Properties predicted by machine learning (not calculations)

Al0.75Ga0.25As0.4375P0.5625/GaP on GaAs(001) / ML-HSE06 with spin–orbit coupling (remark: this method failed a lab check) / electron barrier from the first layer into the second: 0.0 eV
melt-quenched amorphous (TiO2)0.84(SiO2)0.16 / ML-r²SCAN+rVV10 (remark: a learned potential made the glass) / Young's modulus: 108 GPa
I-42d CuGaTe2(110) on Fm-3m LiCl(100) / ML-r²SCAN+rVV10 with HSE06 band edges / valence offset (film less substrate): 3.1 eV
BeGa2SiN4(100) in I-4 / ML-r²SCAN+rVV10 / surface energy: 3.1 J/m²
C10H14N2O4S(001) in P-1, from the bulk band edges / ML-HSE06 hybrid DFT / ionization potential: 6.2 eV
monolayer BiOCl on Ti2CCl2 / ML-r²SCAN+rVV10 / unrelaxed work of separation: 0.2 J/m²
U5Ti2Re3SiC8 in P1 / ML-r2SCAN meta-GGA / formation energy: -0.4 eV per atom
amorphous Ge13Sb11As8Se68 / ML-r²SCAN+rVV10 (remark: a learned potential made the glass) / formation energy: -0.1 eV/atom